# Properties predicted by machine learning for materials that may not exist (not first-principles results)

With ML-r2SCAN+rVV10 shifted to the HSE06 gap, we obtain for K$_6$Rb$_6$B$_4$Br$_6$O$_9$ (P$\bar{1}$) a direct absorption coefficient at 589 nm of 0.0 per μm.

Calculations on MgZn$_2$N$_2$ (Pnnm) with ML-r2SCAN shifted to the HSE06 gap yield a direct absorption coefficient at 589 nm of 4.5 per μm.

With ML-r2SCAN+rVV10 shifted to the HSE06 gap, we obtain for CsRbCdGeCl$_6$ (P2$_1$) a direct absorption coefficient at 589 nm of 0.0 per μm.

With ML-r2SCAN shifted to the HSE06 gap, we obtain for Na4P4BrO8F7 (P-1) a direct absorption coefficient at 589 nm of 0.0 per μm.

With ML-r2SCAN+U shifted to the HSE06 gap, we obtain for KY(CO3)2 (C2/c) a direct absorption coefficient at 589 nm of 0.0 per μm.

Calculations on KHSeO$_4$ (P2$_1$2$_1$2$_1$) with ML-r2SCAN shifted to the HSE06 gap yield a direct absorption coefficient at 589 nm of 0.0 per μm.

Calculations on CaBe$_2$Al$_2$N$_4$ (P$\bar{3}$m1) with ML-r2SCAN shifted to the HSE06 gap yield a direct absorption coefficient at 589 nm of 0.0 per μm.

Calculations on Ra$_2$CeVO$_6$ (P$\bar{1}$) with ML-r2SCAN+U shifted to the HSE06 gap yield a direct absorption coefficient at 589 nm of 0.1 per μm.

With ML-r2SCAN+rVV10 shifted to the HSE06 gap, we obtain for YGaSbSe$_4$ (R3m) a direct absorption coefficient at 589 nm of 8.9 per μm.

Calculations on CuGeF$_6$ (P$\bar{1}$) with ML-r2SCAN shifted to the HSE06 gap yield a direct absorption coefficient at 589 nm of 0.0 per μm.

With ML-r2SCAN shifted to the HSE06 gap with spin–orbit coupling, we obtain for La$_4$Ti$_2$Ga$_2$O$_{13}$ (P2$_1$) a direct absorption coefficient at 589 nm of 0.0 per μm.

With ML-r2SCAN+U shifted to the HSE06 gap, we obtain for MgMn$_2$Ag$_3$S$_6$O$_{27}$ (P$\bar{1}$) a direct absorption coefficient at 589 nm of 8.5 per μm.

With ML-r2SCAN+rVV10 shifted to the HSE06 gap, we obtain for C$_{18}$H$_{10}$F$_2$As$_2$O (P$\bar{1}$) a direct absorption coefficient at 589 nm of 0.0 per μm.

Calculations on Hf$_2$CoIrBi$_2$ (Pm) with ML-r2SCAN shifted to the HSE06 gap with spin–orbit coupling yield a direct absorption coefficient at 589 nm of 22.2 per μm.

With ML-r2SCAN shifted to the HSE06 gap, we obtain for C$_7$H$_7$BrO (P2$_1$) a direct absorption coefficient at 589 nm of 0.0 per μm.

With ML-r2SCAN+rVV10 shifted to the HSE06 gap, we obtain for Fr4Cs2SiAg3Ge2 (I-42d) a direct absorption coefficient at 589 nm of 24.2 per μm.